Compound  Symmetry  System  Method  Remark  Result
Zr2CuN3  R-3m  nitrogen self-interstitial (N_i)  ML-HSE06 hybrid DFT  further charges may be stable  E(+1/0) - E_VBM 0.6 eV
MgB3C2N  C2/c  -  ML-r2SCAN meta-GGA  -  rigidity modulus 100 GPa
Si(100)/PtSn2 interface  -  -  ML-r2SCAN meta-GGA  -  γ_int 0.6 J/m2
Hf2NbSe6  C2/m  (201) surface  ML-r2SCAN+rVV10  -  WF 5.2 eV
BiRbTe2O8  P-1  -  ML-r2SCAN+U  -  mh* 3 mₑ
Sn2BeMgP4  I-4  iron atom occupying a tin lattice site (Fe_Sn)  ML-r2SCAN with HSE06 band edges  further charges may be stable  E(+1/0) - E_VBM 0.3 eV
amorphous Ge32S64Te4  -  -  ML-r2SCAN+D3  a learned potential made the glass  energy of formation -0.2 eV/atom
KFeO(CO3)  P1  -  ML-r2SCAN+U and HSE06  -  ε∞ 2.7
BaSi7  Pmma  -  ML-r2SCAN meta-GGA  -  estimated E_gap 0.0 eV
Au2Pd2Ca2As3  Cmm2  -  ML-r2SCAN meta-GGA  -  rigidity modulus 28 GPa
C12H24AgO2  P-1  -  ML-HSE06 hybrid DFT  -  estimated E_gap 4.7 eV
Ru(P) alloy at 700 K  -  -  ML-r2SCAN meta-GGA  -  intergranular segregation free energy -1.4 eV